These notes report only estimates from a machine-learned model of what the named methods would give, not calculations or measurements. Some random noise has been added.

The surrogate HSE06 value of the pairing energy (isolated neutral defects minus neutral pair, positive if bound) for the nearest-neighbour configuration of the Sc interstitial and the Sb-on-Si substitution in 3C-SiC is about 0.41 eV.
For a system consisting of the nearest-neighbour configuration of the Ru interstitial and Bi occupying one O site in monoclinic HfO2, the surrogate HSE06 binding energy (drop in energy from two distant neutral defects to one neutral pair) is 3.8 eV.
Result for O on the Se sublattice and one O atom in an interstitial position in adjacent positions in the ZnSe (F-43m) lattice, surrogate HSE06 level, binding energy (drop in energy from two distant neutral defects to one neutral pair): 0.7 eV.
Going by surrogate HSE06, the defect-pair binding energy for the first-neighbour pair formed by one Ti atom in place of a host La atom and Ti substituting for Al in rhombohedral LaAlO3 (remark: all defects neutral) should be about 0.9 eV.
Checked the surrogate HSE06 defect-defect binding energy for an interstitial Ag atom and Be substituting for Si side by side in orthorhombic Si2N2O (remark: all defects neutral) and got 5.63 eV.
Checked the surrogate HSE06 defect-pair binding energy for the 1NN complex of a single Ag interstitial with one Ag atom in an interstitial position in diamond (remark: all defects neutral) and got about 2.55 eV.
Going by surrogate HSE06, the complex binding energy (sum of the two neutral formation energies minus that of the neutral pair) for the nearest-neighbour pair of one Bi atom in place of a host W atom and a vacancy on the W sublattice in WSe2 (P63/mmc) should be 0.7 eV.
With exchange and correlation described by surrogate HSE06, the binding energy (drop in energy from two distant neutral defects to one neutral pair) for substitutional As on the O site adjacent to S at a site normally held by O in In2O3 is 0.2 eV.
At the surrogate HSE06 level, the neutral complex binding energy for the first-neighbour pair formed by an extra vanadium atom between lattice sites and the B_i defect in zircon, ZrSiO4 is 1.0 eV.
In this work, the pair binding energy for a single Zr atom replacing Si and Te on the C sublattice on neighbouring sites in SiC (P63mc) (remark: all defects neutral) at the surrogate HSE06 level is 0.1 eV.
For a pair of adjacent defects in zinc-blende ZnTe comprising the Si_Zn substitutional defect and substitutional Br on the Te site, the neutral complex binding energy at the surrogate HSE06 level of theory is 0.70 eV.
Surrogate HSE06 predicts the pair binding energy for a complex of Na on the Ga sublattice and the P vacancy at nearest-neighbour separation in GaP (F-43m) (remark: all defects neutral) to be 3.7 eV.
If you need the binding energy (cost of moving the two defects far apart, all species neutral) for substitutional Co on the Be site in the first coordination shell of Y on the Be sublattice in BeO, surrogate HSE06 gives about 1.07 eV.
Checked the surrogate HSE06 binding energy (separated minus paired, all defects neutral) for the Ba_Hf substitutional defect in the first coordination shell of an interstitial Hf atom in HfO2 (Pca21) and got 6.5 eV.
Question: For Au on the Hf sublattice and a vacant Hf site side by side in Hf0.5Zr0.5O2 in hafnia's polar orthorhombic form, with Hf and Zr in alternate (001) planes, what is the pair binding strength (energy by which the neutral pair lies below its separate neutral constituents) in surrogate HSE06? Answer: 1.0 eV.
The surrogate HSE06 number for the pair dissociation energy (energy needed to split the neutral pair into isolated neutral defects) of orthorhombic Si2N2O with substitutional Au on the Si site sitting right next to the Si monovacancy is about 3.9 eV.
